Properties predicted by machine learning

ML-r2SCAN+rVV10 run on amorphous Si61Ge27Al12 oxide (remark: a learned potential made the glass) finished: Young's modulus = 62 GPa